These calculated values have been blurred a little, so none is exact

approximate HSE06 gives the strontium-tin pair (Sr(Hf)–Sn(Hf)) in m-hafnia (remark: some electrons of Sn_Hf–Sr_Hf(-4) may be the host's own) a trap level Et − Ev (-2/-4) of 5.08 eV.
approximate HSE06 gives the sulfur-germanium pair (S(N)–Ge(Al)) in wurtzite aluminum nitride [P6_3mc, No. 186] a trap level Et − Ev (0/-1) of 5.2 eV.
approximate HSE06 predicts that aluminum-site beryllium in α-aluminum oxide [R-3c, No. 167] has a trap level Et − Ev (0/-1) of 1.47 eV.
approximate HSE06 predicts that the yttrium-tungsten pair (Y(Zr)–W(Hf)) in HZO [Pc, No. 7] (ordered arrangement of the alloy atoms) has a trap level Et − Ev (-1/-2) of 5.17 eV.